Estimates for ideal, clean interfaces

crystal, method, remark, interfacial work of separation [J m-2]
4H SiC(11-20)/MgTiO3(01-12) junction, ML-estimated r²SCAN+rVV10, -, 2.96
corundum-structured Al2O3(11−20)/Hf(0001) interface, ML-estimated r²SCAN+rVV10, this method failed a lab check: a work of adhesion's change between two substrates, 2.3
LuMg(100)/CoAl(100) junction, ML-estimated r²SCAN+rVV10, -, 4.41
Fm-3m ThO2(111) on R-3m NaLuS2(0001), ML-estimated r²SCAN+rVV10, -, 0.44
R3m MoS2(0001) on P-3m1 CaCd2P2(0001), ML-estimated r²SCAN+rVV10, -, 0.47
YB4(100)/Ru(10-10) junction, ML-estimated r²SCAN+rVV10, -, 3.4
Ta5B6(010)/cubic C(111) junction, ML-estimated r²SCAN+rVV10, this method failed a lab check: work of separation, 5.92
Na(110)/Ru2Si(010) junction, ML-estimated r²SCAN+rVV10, -, 1.47
Mo2N(100)/TaB(111) junction, ML-estimated r²SCAN+rVV10, -, 4.38
Na2Te(110)/ZrS3(001) junction, ML-estimated r²SCAN+rVV10, -, 0.28
Fe4N(110)/Ru7B3(11-20) junction, ML-estimated r²SCAN+rVV10, -, 5.23
tetragonal ZrO2(001)/KF(100) junction, ML-estimated r²SCAN+rVV10, -, 0.74
MgB4(100)/InP(111)B junction, ML-estimated r²SCAN+rVV10, -, 1.26
Pd(111)/AuSn(0001) junction, ML-estimated r²SCAN+rVV10, -, 2.93
Y2BiO2(001)/SrHg(100) junction, ML-estimated r²SCAN+rVV10, -, 2.47
NdTe(100)/PdCoO2(01-12) junction, ML-estimated r²SCAN+rVV10, -, 2.13